BaIn4Ir3 (space group P4/mmm, tetragonal) was studied in ML-r2SCAN, where its spectral width of the indefinite-permittivity range equals 0.000 eV.

HfRh2Al5 (space group I4/mmm, tetragonal) was studied in ML-r2SCAN, where its spectral width of the indefinite-permittivity range equals 0.000 eV.

Within ML-r2SCAN, Ta5Nb6Mo (space group Cmmm, orthorhombic) is found to have a spectral width of the indefinite-permittivity range of 0.000 eV.

Within ML-r2SCAN, Sr10Sn3As3 (space group P-62m, hexagonal) is found to have a spectral width of the indefinite-permittivity range of 0.002 eV.

La9Cu6BiP12Se6 (space group C2) was studied in ML-r2SCAN, where its spectral width of the indefinite-permittivity range equals 0.163 eV.

GaWMo (space group I4mm, tetragonal) was studied in ML-r2SCAN, where its spectral width of the indefinite-permittivity range equals 0.000 eV.

Within ML-r2SCAN, Y3VAl3 (space group Cmcm) is found to have a spectral width of the indefinite-permittivity range of 0.000 eV.

Within ML-r2SCAN, Ca2NiPd3 (space group R-3m, rhombohedral) is found to have a spectral width of the indefinite-permittivity range of 0.000 eV.

Within ML-r2SCAN, Sr2Rh2Si (space group C2/c) is found to have a spectral width of the indefinite-permittivity range of 0.000 eV.

Ca2YCu10Ge6Pt11 (space group Cmm2, orthorhombic) was studied in ML-r2SCAN, where its spectral width of the indefinite-permittivity range equals 0.000 eV.

TiNi9Ge2 (space group P4/mmm) was studied in ML-r2SCAN, where its spectral width of the indefinite-permittivity range equals 0.000 eV.

Within ML-r2SCAN, TiRu2Pt (space group Cm) is found to have a spectral width of the indefinite-permittivity range of 0.000 eV.